{"compound": "Ca1 Co2 O4", "space_group": "Pmmn, no. 59", "method": "ML-r²SCAN", "remark": "without LO-TO splitting", "highest optical phonon frequency at Γ [cm^-1]": 672}
{"compound": "anhydrous calcium sulfate", "space_group": "Cmcm, no. 63", "system": "In substituting for O", "method": "ML-HSE", "remark": "further charges may be stable", "ε(0/-1) − E_v [eV]": 5.13}
{"compound": "I4/mmm Mn3Ga(112) on P-43m Cu3TaS4(110), fit 2", "method": "ML-r²SCAN+rVV10", "remark": "this method failed a lab check", "work of separation (WoS) [J m-2]": 1.37}
{"compound": "amorphous NScO3 on monolayer WSe2", "method": "ML-r²SCAN with hybrid band edges", "remark": "a learned potential made the glass; this method failed a lab check", "conduction band offset (NScO3 relative to WSe2) [eV]": 0.77}
{"compound": "Al26 As27 Tb1", "space_group": "F-43m, no. 216", "method": "ML-r²SCANh", "enthalpy of formation [eV/atom]": -0.69}
{"compound": "Ag4 Au5 Pd2", "space_group": "Pbam, no. 55", "method": "ML-r²SCAN", "plasma frequency ω_p [eV]": 6.16}
{"compound": "Ni2ZnAl2", "space_group": "Cmc21", "method": "ML-r²SCAN", "plasma frequency ω_p [eV]": 5.17}
{"compound": "elemental tin", "space_group": "I41/amd, no. 141", "system": "As in dilute solid solution", "method": "ML-r²SCAN", "enthalpy of solution from the pure element [eV]": 0.23}